Surrogate-model predictions

crystal	method	remark	interfacial work of separation [J/m^2]
Fm-3m NbN(100) on P42/mmc PtS(101)	surrogate r²SCAN+rVV10	this method failed a lab check: work of separation	1.87
Ta4AlC3 (0001) [P63/mmc]/Ni3Sn4 (001) [C2/m] junction	surrogate r²SCAN+rVV10	-	3.52
ScRh3 (110) [Pm-3m]/La2O3 (0001) [P-3m1] junction	surrogate r²SCAN+rVV10	this method failed a lab check: work of separation	1.5
CoSi2 (111) [Fm-3m]/Mo2N (101) [I41/amd] junction	surrogate r²SCAN+rVV10	-	4.25
Cmcm Pd3Te2(110) on Cmcm Hf3AlN(021)	surrogate r²SCAN+rVV10	-	3.62
P63/mmc Ti2AlN(0001) on C2/m Zn2V2O7(111)	surrogate r²SCAN+rVV10	this method failed a lab check: work of separation	5.07
Fm-3m HoAs(100) on C2/m TiO(201)	surrogate r²SCAN+rVV10	-	1.96
Ti2InN (10-10) [P63/mmc]/Mo2GaC (10-12) [P63/mmc] junction	surrogate r²SCAN+rVV10	-	3.3
NdAlO3 (10-11) [R-3c]/La4Ti3O12 (01-12) [R-3] junction	surrogate r²SCAN+rVV10	-	2.33
ZnSnSb2 (110) [I-42d]/MgSe2 (110) [Pa-3] junction	surrogate r²SCAN+rVV10	-	0.85
CoAl (110) [Pm-3m]/PdHg (101) [P4/mmm] junction	surrogate r²SCAN+rVV10	-	2.64
Fm-3m Pt(110) on P4/nmm TaMoN(001)	surrogate r²SCAN+rVV10	-	2.8
RuSi (100) [P213]/MgWO4 (010) [P2/c] junction	surrogate r²SCAN+rVV10	-	0.93
P4/mmm FePt(001) on P63/mmc BaAgP(0001)	surrogate r²SCAN+rVV10	this method failed a lab check: work of separation	0.82
Zr2InN (0001) [P63/mmc]/YSe (100) [Fm-3m] junction	surrogate r²SCAN+rVV10	-	1.94
V5Si3 (100) [I4/mcm]/HfH2 (112) [I4/mmm] junction	surrogate r²SCAN+rVV10	-	3.26
GdSb (100) [Fm-3m]/NiSb2 (110) [Pnnm] junction	surrogate r²SCAN+rVV10	-	1.54
Ca (111) [Fm-3m]/PbTiO3 (100) [P4mm] junction	surrogate r²SCAN+rVV10	this method failed a lab check: work of separation	2.42
Sr2Ru3O10 (10-1) [C2/m]/CaHBr (001) [P4/nmm] junction	surrogate r²SCAN+rVV10	this method failed a lab check: work of separation	0.46
AgMg (110)/rhombohedral perovskite-structured LaAlO3 (10−14) interface	surrogate r²SCAN+rVV10	this method failed a lab check: a work of adhesion's change between two substrates	1.34
LaGa2 (10-11) [P6/mmm]/SrTiO3 (100) [Pm-3m] junction	surrogate r²SCAN+rVV10	this method failed a lab check: work of separation	1.52
MoSe2 (0001) [P63/mmc]/MgB9N (0001) [R-3m] junction	surrogate r²SCAN+rVV10	-	0.45
P-6m2 InSe(0001) on Pnma SrZnO2(001)	surrogate r²SCAN+rVV10	-	0.45
BiOF (001) [P4/nmm]/SrV2O6 (001) [Pnma] junction	surrogate r²SCAN+rVV10	-	0.55